{"formula": "ZrIr₂Be₂C", "sg": "I4/mmm", "xc": "ML-r2SCAN", "cohesion energy [eV/atom]": 6.43}
{"formula": "Ta₆Mo₅Pd", "sg": "Immm", "xc": "ML-r2SCAN", "cohesion energy [eV/atom]": 6.91}
{"formula": "Hf₅In", "sg": "Cmcm", "xc": "ML-r2SCAN", "cohesion energy [eV/atom]": 5.78}
{"formula": "Cs7K7RaTeO7", "sg": "P21/m", "xc": "ML-r2SCAN", "cohesion energy [eV/atom]": 2.82}